Estimated by a model fitted to DFT

- hexagonal BN(0001) with a fcc Ni(111) overlayer: ML-estimated r2SCAN+rVV10 (remark: this method failed a lab check: work of separation) work of separation (WoS) 1 J/m2
- marcasite-type OsSb<sub>2</sub>(110) with a perovskite NdRhO<sub>3</sub>(100) overlayer: ML-estimated r2SCAN+rVV10 work of separation (WoS) 1.4 J/m2
- cubic YH<sub>2</sub>(111) with a monoclinic TaTe<sub>2</sub>(20-1) overlayer: ML-estimated r2SCAN+rVV10 work of separation (WoS) 1.3 J/m2
- P63/mmc Ru(0001) on R32 Ni3Se2(10-11): ML-estimated r2SCAN+rVV10 work of separation (WoS) 2.6 J/m2
- tetragonal InGaP<sub>2</sub>(112) [zincblende (110)] with a cubic AgBr(110) overlayer: ML-estimated r2SCAN+rVV10 work of separation (WoS) 1.2 J/m2
- antifluorite Na<sub>2</sub>O(110) with a tetragonal CuAlS<sub>2</sub>(101) overlayer: ML-estimated r2SCAN+rVV10 work of separation (WoS) 1.2 J/m2
- Mg(0001)/Y<sub>2</sub>Si<sub>2</sub>O<sub>7</sub>(111) interface: ML-estimated r2SCAN+rVV10 (remark: this method failed a lab check: a work of adhesion's change between two substrates) interfacial cleavage energy 0.7 J/m2
- trigonal Ag<sub>2</sub>F(10-10) with a ZrSi2-type HfGe<sub>2</sub>(010) overlayer: ML-estimated r2SCAN+rVV10 work of separation (WoS) 2.4 J/m2
- hexagonal VB<sub>2</sub>(10-12) with a cubic BaNbO<sub>3</sub>(100) overlayer: ML-estimated r2SCAN+rVV10 work of separation (WoS) 3.5 J/m2
- hexagonal Ta<sub>2</sub>GaC(0001) with a hexagonal HfB<sub>2</sub>(10-11) overlayer: ML-estimated r2SCAN+rVV10 work of separation (WoS) 4.7 J/m2
- cubic Cs<sub>2</sub>TeBr<sub>6</sub>(100) with a tetragonal TiAlN<sub>2</sub>(001) [rock salt (100)] overlayer: ML-estimated r2SCAN+rVV10 (remark: this method failed a lab check: work of separation) work of separation (WoS) 0.4 J/m2
- tetragonal CdSnP<sub>2</sub>(100) with an orthorhombic SrZrO<sub>3</sub>(010) overlayer: ML-estimated r2SCAN+rVV10 work of separation (WoS) 0.7 J/m2
- hexagonal MgB<sub>2</sub>(10-11) with a L10 NbIr(110) overlayer: ML-estimated r2SCAN+rVV10 work of separation (WoS) 4.3 J/m2
- orthorhombic ScGe<sub>2</sub>(010) with a cubic Fe(110) overlayer: ML-estimated r2SCAN+rVV10 work of separation (WoS) 3.4 J/m2
- α-B<sub>6</sub>O(01-12) with a hexagonal Mo<sub>2</sub>GaC(0001) overlayer: ML-estimated r2SCAN+rVV10 (remark: this method failed a lab check: work of separation) work of separation (WoS) 4.1 J/m2
- M'-GdTaO<sub>4</sub>(11-1) with a monoclinic TaON(111) overlayer: ML-estimated r2SCAN+rVV10 work of separation (WoS) 2.4 J/m2
- Sr(001) on MoO2(100) (tugarinovite structure): ML-estimated r2SCAN+rVV10 (remark: this method has passed no lab check, and failed one on pairs that react) interfacial cleavage energy 2 J/m2
- cubic Fe(100) with a CrB-type NiB(111) overlayer: ML-estimated r2SCAN+rVV10 work of separation (WoS) 4.8 J/m2
- monoclinic Ga<sub>4</sub>GeO<sub>8</sub>(001) with a chalcopyrite ZnSnSb<sub>2</sub>(110) overlayer: ML-estimated r2SCAN+rVV10 work of separation (WoS) 0.9 J/m2
- P-6m2 TaN(11-20) on Pbcn MgNb2O6(100): ML-estimated r2SCAN+rVV10 (remark: this method failed a lab check: work of separation) work of separation (WoS) 2.2 J/m2
- rhombohedral Ni<sub>3</sub>C(10-14) with a bcc Mo(100) overlayer: ML-estimated r2SCAN+rVV10 work of separation (WoS) 5 J/m2
- Fm-3m Ir(110) on Pnma Ir3Si4(100): ML-estimated r2SCAN+rVV10 work of separation (WoS) 5.3 J/m2
- cubic GaP(111)B with a hexagonal BN(0001) overlayer: ML-estimated r2SCAN+rVV10 work of separation (WoS) 0.3 J/m2
- tetragonal NaMgAs(001) with a tetragonal AgTaF<sub>6</sub>(001) overlayer: ML-estimated r2SCAN+rVV10 work of separation (WoS) 1.2 J/m2
- Sr(111)/HfGeO<sub>4</sub>(001) interface: ML-estimated r2SCAN+rVV10 (remark: this method failed a lab check: a work of adhesion's change between two substrates) interfacial cleavage energy 2.3 J/m2
- Zr(0001) on WC-ended W2C(110) (ζ-Fe2N structure): ML-estimated r2SCAN+rVV10 (remark: this method has passed no lab check, and failed one on pairs that react) interfacial cleavage energy 5.2 J/m2
- tetragonal BaTiO<sub>3</sub>(210) with a rhombohedral Ba<sub>2</sub>PCl(0001) overlayer: ML-estimated r2SCAN+rVV10 work of separation (WoS) 0.7 J/m2
- P-3m1 CaMg2Bi2(0001) on P-62m CaAgAs(10-10): ML-estimated r2SCAN+rVV10 work of separation (WoS) 1.2 J/m2
- Cmcm Pd3S(001) on Pm-3m SmRh(110): ML-estimated r2SCAN+rVV10 work of separation (WoS) 2.9 J/m2
- rhombohedral Ba<sub>3</sub>As<sub>2</sub>O<sub>8</sub>(0001) with a trigonal TiTe<sub>2</sub>(0001) overlayer: ML-estimated r2SCAN+rVV10 (remark: this method failed a lab check: work of separation) work of separation (WoS) 0.3 J/m2
- Fm-3m Rh2P(111) on P63/mmc AlTi4N3(0001): ML-estimated r2SCAN+rVV10 work of separation (WoS) 4.5 J/m2
- Au(111) on SnO2-ended BaSnO3(001) (cubic perovskite structure): ML-estimated r2SCAN+rVV10 (remark: this method failed a lab check: a work of adhesion's change between two substrates) interfacial cleavage energy 1 J/m2